All results below come from a machine-learned surrogate that estimates what the named method would give; none is a calculation or measurement. Some random noise has been added.

Result for the interface between Mo(110) and zircon-type ScPO₄(100) containing B at an areal density of 11.8 nm^-2 (remark: this method failed a lab check: a work of adhesion's change between two substrates), ML-r2SCAN+rVV10 level, relaxed separation work (lower of the values for leaving the impurity on the film or on the substrate): 0.6 J m⁻².
Checked the ML-HSE06 full dissociation energy (cost of separating the cluster into a vacancy and individual dopants, all neutral) for the vacancy-centred Se3PV cluster in diamond-cubic Ge and got 7.81 eV.
For a system consisting of the Ce(111)/delafossite-type PtCoO₂(112̄0) stack with 2.3 atoms of Cr per square nanometre between the layers (remark: this method has passed no lab check, and failed one on pairs that react), the ML-r2SCAN+rVV10 work of separation is 5.8 J m⁻².
The ML-r2SCAN value of the impurity-modified work of separation for Au(111) in contact with rock salt-type TiN(001) across an interface containing 0.42 ML of S (remark: not checked against measurements) is 0.9 J m⁻².
With exchange and correlation described by ML-HSE06, the complex binding energy for neutral defects (energy released on pairing) for the tungsten-ruthenium pair (W_Ge–Ru_Ge) in α-Ge is 1.3 eV.
Property: relaxed separation work (lower of the values for leaving the impurity on the film or on the substrate); system: Co(0001) bonded to zircon-type ScPO₄(100) with 2.6e14 Mn atoms per square centimetre in between (remark: not checked against measurements); ML-r2SCAN value: 0.5 J m⁻².
Question: For the Mg_Si substitutional defect at the buried interface of WGe₂-covered Si(110) (remark: an idealized interface), what is the dopant segregation energy (best interface site relative to the semiconductor interior, negative if the interface is preferred) in ML-r2SCAN? Answer: -2.13 eV.
System: Co(0001) bonded to X1 oxyorthosilicate-type La₂SiO₅(100) with an amount of H equivalent to 3/4 ML in between (remark: not checked against measurements); functional: ML-r2SCAN; work of separation after relaxation: 0.3 J m⁻².
